1. SrY2In5Fe2 (I4/mmm, #139): ML-DFT (r2SCAN) predicted energy gap 0.00 eV
2. Pd (110)/1L-Bi2Te3 junction: ML-r²SCAN+rVV10 unrelaxed separation energy per unit area 2.61 J/m2
3. Sn2Cd4O9 (P-3c1, #165), O self-interstitial: ML-r²SCAN with HSE06 band edges (remark: further charges may be stable) (1+/0) CTL above the VBM 0.90 eV
4. SnSe3 (Pbcm, #57): ML-HSE06+D3 formation energy per atom -0.20 eV per atom
5. InGaTe3 (Cc, #9): ML-hybrid DFT (HSE06) predicted energy gap 1.33 eV
6. Bi2Te2S (0001) covered by TiAlN2 (001) [rock salt (100)]: ML-r²SCAN+rVV10 with HSE06 band edges (remark: this method failed a lab check) n-type Schottky barrier height -0.96 eV
7. Cu4Ge9O20 (I41/a, #88): ML-r²SCAN+U+rVV10 modulus of elasticity in shear 44.6 GPa
8. Li (110)–Pb-terminated PbTiO3 (100) (tetragonal perovskite structure) interface: ML-r²SCAN+rVV10 (remark: this method failed a lab check) work of separation (WoS) 1.06 J/m2
9. MgO (100) covered by Mo3Te4 (10-11): ML-r²SCAN+rVV10 with HSE06 band edges (remark: this method failed a lab check) n-type Schottky barrier height 4.70 eV
10. MgZnGe2P4 (I-4, #82): ML-DFT (r2SCAN) (remark: without LO-TO splitting) highest-frequency Γ mode without LO–TO splitting 402 1/cm
11. ScNiBi (110)/BaGeO3 (001): ML-r²SCAN+rVV10 with HSE06 band edges E_v(ScNiBi) - E_v(BaGeO3) 4.95 eV
12. amorphous S23Ga15Ge34Se28: ML-r²SCAN with HSE06's shift (remark: a learned potential made the glass; this method failed a lab check) predicted Tauc optical gap 0.97 eV
13. Ba2NbSbO6 (Pmmn, #59): ML-DFT (r2SCAN) CBM effective mass 0.96 m0
14. AgZn/GaN (0001) interface: ML-DFT (r2SCAN) energy per unit interface area 1.26 J/m2
15. Li2Se (111) covered by WN (0001): ML-r²SCAN+rVV10 with HSE06 band edges (remark: this method failed a lab check) n-type Schottky barrier height 1.09 eV
16. (011) NaY2Al7C7 surface (Cm, #8): ML-DFT (r2SCAN) surface energy per unit area 1.58 J/m2
17. amorphous 73.5HfO2–18.4MgO–8.1In2O3 (mol%): ML-r²SCAN+rVV10 (remark: a learned potential made the glass) E-modulus 140 GPa
18. Cs9Rb3Sr4Bi8 (P21, #4), temperature: 300: ML-DFT (r2SCAN) directionally averaged lattice thermal conductivity κ_l at 300 K for a monoisotopic composition (Peierls–Boltzmann equation, r2SCAN) 0.240 W m-1 K-1
19. LiGa3O6 (R3, #146): ML-DFT (r2SCAN) formation energy per atom -1.80 eV per atom
20. K2Pd3Se4 (Fddd, #70), Pd self-interstitial, at the chemical potential limit most favorable to the defect: ML-r²SCAN+rVV10 with HSE06 band edges (remark: further charges may be stable) energy of defect formation with the Fermi level at the gap centre 0.76 eV
21. CsTa2Se4 (Pnnm), (010) surface: ML-r²SCAN+rVV10 surface energy per unit area 0.38 J/m2
22. (411) Sr5Au2In surface (I4/mcm, #140): ML-DFT (r2SCAN) workfunction 2.71 eV
23. PdSbS (P213, #198): ML-DFT (r2SCAN) compression modulus 97 GPa
24. amorphous 80.2HfO2–19.8P2O5 (mol%): ML-r²SCAN+rVV10 (remark: a learned potential made the glass) formation energy per atom (E_form) -3.29 eV per atom
25. amorphous 96.9SiO2–3.1Ta2O5 (mol%): ML-r²SCAN+rVV10 (remark: a learned potential made the glass) density (d) 2.52 g/cm3
26. KLiMgSiS4 (I-4, #82): ML-r²SCAN+rVV10 predicted energy gap 3.81 eV
27. YCrO2 (Pnma), neutral O vacancy, O-rich: ML-DFT (r2SCAN) E_f 5.77 eV
28. (010) TiHf5C5 surface (C2/m, #12): ML-DFT (r2SCAN) workfunction 3.58 eV
29. amorphous Hf oxynitride with 32% N: ML-r²SCAN+rVV10 (remark: a learned potential made the glass) density (d) 9.98 g/cm3
30. Li2TbYTe4 (C2/m, #12), Y vacancy, at the chemical potential limit most favorable to the defect: ML-r²SCAN+rVV10 with HSE06 band edges (remark: further charges may be stable) energy of defect formation with the Fermi level at the gap centre 1.74 eV
31. Ba2TaSi2HgO9 (C2/c, #15): ML-hybrid DFT (HSE06) predicted energy gap 3.34 eV
32. (001) Nb2AsS10 surface (P21212, #18), from the bulk band edges: ML-r²SCAN+rVV10 valence band maximum below the vacuum level 5.54 eV